Estimated by a model fitted to DFT

hafnium zirconate (HfZrO4) (#7), Sb at the Hf position complexed with Ta at the Zr position, ordered mixed crystal by ML-predicted HSE06 => binding energy (positive if they attract) (Sb_Hf(-1) + Ta_Zr(+1) → Sb_Hf–Ta_Zr(0)) 0.29 eV
wurtzite GaN (P63mc), W on Ga's site next to interstitial Ga by ML-HSE06 => binding energy (positive if they attract) (Fermi level at the valence band's top) -3.4 eV
β-gallia, Hf at the Ga position complexed with Si at the Ga position by ML-HSE06 => binding energy (positive if they attract) (Hf_Ga(+1) + Si_Ga(+1) → Hf_Ga–Si_Ga(+2)) -0.28 eV
alpha-aluminium oxide, Mg at the Al position complexed with Mg at the Al position by estimated HSE06 => binding energy (positive if they attract) (Mg_Al(-1) + Mg_Al(-1) → Mg_Al–Mg_Al(-2)) -0.51 eV
m-hafnium dioxide, Na at the Hf position complexed with Nb at the Hf position by ML-HSE06 => binding energy (positive if they attract) (Na_Hf(-3) + Nb_Hf(+1) → Na_Hf–Nb_Hf(-2)) 0.99 eV
elemental silicon (Si), Te on a lattice site complexed with a Co interstitial by surrogate HSE06 => binding energy (positive if they attract) (Te_Si(0) + Co_i(+1) → Te_Si–Co_i(+1)) 0.45 eV
indium gallium zinc oxide (InGaZnO4) (#10), Y at the In position complexed with a F interstitial, ordered mixed crystal by ML-predicted HSE06 => binding energy (positive if they attract) (Fermi level at the conduction band's bottom) 0.47 eV
low quartz (silicon dioxide), Ca at the Si position complexed with Ge at the Si position by ML-estimated HSE06 => binding energy (positive if they attract) (Fermi level at mid-gap) 0.04 eV